According to ML-r2SCAN+U shifted to the HSE06 gap, CdB$_4$O$_7$ [Cmcm, #63] has a refractive index along the c axis at 589 nm of 1.76.